Crystal  Space group  Theory  Remark  Result
CaTi$_{x}$Ge$_{1-x}$O$_{3}$ (x = 0.5)–Ca$_{0.5}$Pb$_{0.5}$Sn$_{0.5}$Ti$_{0.5}$O$_{3}$ heterointerface on a (001) LaScO$_{3}$ substrate  -  an ML model of a dielectric-dependent hybrid with spin–orbit coupling  this method failed a lab check  conduction band discontinuity ΔE$_{c}$ (positive if higher in Ca$_{0.5}$Pb$_{0.5}$Sn$_{0.5}$Ti$_{0.5}$O$_{3}$) 0.14 eV
monoclinic As$_{2}$Se$_{3}$ (010) contacted by monoclinic TaSb$_{2}$ (20-1)  -  ML-r2SCAN+rVV10 with HSE06 band edges  this method failed a lab check  E$_{c}$ − E$_{F}$ at the interface 1.10 eV
trigonal C$_{2}$CuSe$_{2}$Zr$_{3}$  P3m1  ML-r²SCAN  -  K$_{0}$ 147 GPa
Rh (001) on top of ilmenite-structured ZnTiO$_{3}$ (0001)  -  ML-r2SCAN+rVV10 with HSE06 band edges  -  E$_{c}$ − E$_{F}$ at the interface 2.08 eV